Predictions of a model fitted to DFT (not first-principles results).

HgMo2O4 (F-43m, cubic) by ML-hybrid DFT (HSE06) => estimated energy gap 0.47 eV
Bi3TeS2 (P-3m1, trigonal) by ML-hybrid DFT (HSE06) => estimated energy gap 0.00 eV
UMoO6 (C2/m, monoclinic) by ML-DD-r2SCANH with spin-orbit coupling => estimated energy gap 4.67 eV
LiCdIn3Bi4 (P-43m, cubic) by ML-hybrid DFT (HSE06) => estimated energy gap 0.00 eV
CoScZrO5 (Pbam, orthorhombic) by ML-hybrid DFT (HSE06) => estimated energy gap 3.47 eV
C5H5CoN7O2 (Cc, monoclinic) by ML-hybrid DFT (HSE06) => estimated energy gap 3.60 eV
Ni3(PO4)4 (P21/c, monoclinic) by ML-hybrid DFT (HSE06) => estimated energy gap 0.64 eV
Li3Mg2MoO6 (C2/m, monoclinic) by ML-hybrid DFT (HSE06) => estimated energy gap 1.74 eV